Estimates, from a fitted model

# ML-estimated cell parameter a [angstroms]; ML-estimated bulk modulus [GPa]; ML-estimated linear thermal expansion coefficient [10⁻⁶ K⁻¹]; ML-estimated formation enthalpy [eV per atom]; ML-estimated melting point T_m [kelvin]
YbAl2Zn19.15Cd0.85 (space group Fd-3m) | 11.58 82 20.2 -0.16 940
Al0.9VGa0.1 (space group Pm-3m) | 3.533 139 10.7 -0.30 1600
Ba3Mn4CaO12 (space group Im-3) | 6.128 122 10.3 -2.57 1700
CsPb0.95Rb0.05F2.9 (space group Pm-3m) | 5.097 32.9 21.0 -2.60 880
Ba0.6Pb0.4HfO3 (space group Pm-3m) | 4.351 155 6.8 -3.31 2400
La2InNbO7 (space group Fd-3m) | 10.25 143 9.9 -3.17 2100
Ag0.2K0.8HoS2 (space group R-3m) | 5.319 50.0 14.5 -2.02 1600
Mg23Mo6 (space group Fm-3m) | 8.85 54 16.0 0.08 1000